{"formula": "N6H18B10O2", "sg": "P-1", "xc": "ML-r2SCAN+rVV10", "CBM effective mass [m0]": 3.0}
{"formula": "RbGaSiO4", "sg": "P31c", "xc": "ML-r2SCAN", "CBM effective mass [m0]": 0.47}
{"formula": "KRuF5", "sg": "C222", "xc": "ML-r2SCAN", "CBM effective mass [m0]": 34}
{"formula": "La2ScAlW4O18", "sg": "P-31c", "xc": "ML-r2SCAN", "CBM effective mass [m0]": 5.1}
{"formula": "TiO(CO3)", "sg": "Pbca", "xc": "ML-r2SCAN", "CBM effective mass [m0]": 2.25}
{"formula": "BiCeCl6", "sg": "P4/nmm", "xc": "ML-r2SCAN+rVV10", "CBM effective mass [m0]": 13.3}
{"formula": "SnTa(PO4)3", "sg": "R3c", "xc": "ML-r2SCAN", "CBM effective mass [m0]": 2.70}
{"formula": "Bi2CuTiO6", "sg": "P21/c", "xc": "ML-r2SCAN", "CBM effective mass [m0]": 5.4}
{"formula": "MnSiBi2As2Se10", "sg": "C2", "xc": "ML-r2SCAN+rVV10", "CBM effective mass [m0]": 0.52}
{"formula": "CsCuBr3 (cesium tribromocuprate(II))", "sg": "C2221", "xc": "ML-r2SCAN+U+rVV10", "CBM effective mass [m0]": 4.1}
{"formula": "La2Sm3Er3O12", "sg": "P1", "xc": "ML-r2SCAN", "CBM effective mass [m0]": 0.73}
{"formula": "FeAlRh2O6", "sg": "Pmma", "xc": "ML-r2SCAN+U", "CBM effective mass [m0]": 7.6}
{"formula": "Ge3Se2S2", "sg": "Pmn21", "xc": "ML-r2SCAN", "CBM effective mass [m0]": 0.51}
{"formula": "(C4H8N10)Br2·2H2O", "sg": "P-1", "xc": "ML-r2SCAN+rVV10", "CBM effective mass [m0]": 6.5}
{"formula": "BaNiF4 (barium nickel tetrafluoride)", "sg": "Cmc21", "xc": "ML-r2SCAN", "CBM effective mass [m0]": 14.7}
{"formula": "Ag2PuBr8", "sg": "C2/m", "xc": "ML-r2SCAN+rVV10", "CBM effective mass [m0]": 13.8}
{"formula": "K2Pa2O5F2", "sg": "I4/mmm", "xc": "ML-r2SCAN", "CBM effective mass [m0]": 16.2}
{"formula": "wurtz-stannite Cu2MgSiS4", "xc": "ML-r2SCAN", "CBM effective mass [m0]": 0.31}
{"formula": "Cs2DyY5S10", "sg": "P1", "xc": "ML-r2SCAN", "CBM effective mass [m0]": 0.66}
{"formula": "BaZn2MoN4", "sg": "Pmn21", "xc": "ML-r2SCAN, without spin-orbit coupling, over all directions", "CBM effective mass [m0]": 1.44}
{"formula": "C13H20ClY3O2", "sg": "P-1", "xc": "ML-r2SCAN+rVV10", "CBM effective mass [m0]": 7.0}
{"formula": "La3NbO7", "sg": "Cmcm", "xc": "ML-r2SCAN", "CBM effective mass [m0]": 2.05}
{"formula": "Ba3LiAlTc2O12", "sg": "Pma2", "xc": "ML-r2SCAN", "CBM effective mass [m0]": 7.5}
{"formula": "Cs5K5Sr4Ca6As10", "sg": "P31m", "xc": "ML-r2SCAN+rVV10", "CBM effective mass [m0]": 0.33}
{"formula": "K3CeF7", "sg": "Cm", "xc": "ML-r2SCAN", "CBM effective mass [m0]": 48}
{"formula": "V2OF8", "sg": "P1", "xc": "ML-r2SCAN+U", "CBM effective mass [m0]": 15.9}
{"formula": "AlCrTaO6", "sg": "P42nm", "xc": "ML-r2SCAN+U", "CBM effective mass [m0]": 5.1}
{"formula": "NiTe3H4Pb2O8", "sg": "C2", "xc": "ML-r2SCAN+rVV10", "CBM effective mass [m0]": 1.63}
{"formula": "Ba3AlFeTeMoO12", "sg": "P-1", "xc": "ML-r2SCAN+U", "CBM effective mass [m0]": 5.7}
{"formula": "CsCaZrF7", "sg": "P-6m2", "xc": "ML-r2SCAN", "CBM effective mass [m0]": 13.8}
{"formula": "Li4Mn3CoReRhO12", "sg": "P-1", "xc": "ML-r2SCAN+U", "CBM effective mass [m0]": 2.39}
{"formula": "Ag3SbS3", "sg": "Cmme", "xc": "ML-r2SCAN", "CBM effective mass [m0]": 0.52}